Neural-network predictions for possibly hypothetical materials (not simulated directly).

crystal & space group & case & theory & close anti-site pair energy [eV] \\
\hline
La8Be2Co4Ni3 & P4mm & Be and Ni on each other's sites, charge: 0 & ML-r2SCAN & 0.17 \\
Nb3WNi4 & Pmmm & Nb and W on each other's sites, charge: 0 & ML-r2SCAN & -0.21 \\